# Estimates from a network trained on simulations for possibly hypothetical materials (not simulated directly)

With ML-r2SCANh, we obtain for Li2Nd2AlInAg2Se8 [Cm] a static k value of 13.8.
Calculations on the Os(0001)–MgTiO3(10−14) interface with ML-r2SCAN+rVV10 (remark: this method failed a lab check) yield an interfacial work of separation of 1.37 J/m².
Calculations on the ZrN(100)–phosphorene monolayer interface with ML-r2SCAN+rVV10 with HSE06 band edges (remark: this method failed a lab check) yield an electron barrier height of 0.12 eV.
With ML-r2SCAN+rVV10, we obtain for Cu(001) on VN(001) (rock salt structure) (remark: this method failed a lab check) an interfacial work of separation of 1.88 J/m².